Fm-3m Ag(110) on R3m InSe(0001); ML-r2SCAN+rVV10 with HSE06 band edges (remark: this method failed a lab check); n-type Schottky barrier: -0.28 eV